Approximate values from a learned model (not first-principles results):

We ran ML-HSE06 on tetragonal Ag3AuRu2S6O24 in P4mm, tetragonal and found that its estimated energy band gap is 1.23 eV.

When the AcBr3(10-11)/SrSi6N8(100) interface is calculated with ML-r2SCAN+rVV10 with HSE06 band edges, the valence band lineup (AcBr3 measured from SrSi6N8) is -0.39 eV.

We ran ML-r2SCAN with hybrid band edges on amorphous InO1.29N0.14/GaN (remark: a learned potential made the glass; this method failed a lab check) and found that its conduction-edge offset (In1O1.29N0.14 relative to GaN) is -1.65 eV.

When monoclinic Na2Y(CO3)2(OH) in C2/c, monoclinic is calculated with ML-r2SCAN (remark: without LO-TO splitting), the highest phonon wavenumber at q = 0 (without LO–TO splitting) is 3366 1/cm.

When LiScNiSi in F-43m is calculated with ML-HSE06, the estimated energy band gap is 0.94 eV.

When the (1 2 0) facet of orthorhombic Sc2NbSi4Bi2O16 in Pmc21, orthorhombic (from the bulk band edges) is calculated with ML-r2SCAN, the IP is 4.60 eV.

When the (10-17) surface of Tl3Zn2Ta3O14 in R-3m (from the bulk band edges) is calculated with ML-HSE06, the IP is 7.65 eV.

When V(Hg) migration in monoclinic HgZnNb4O12 in Cm, monoclinic (ion charge: 2, path: the easiest) is calculated with ML-HSE06 on a learned potential's paths, the activation barrier for hopping is 1.81 eV.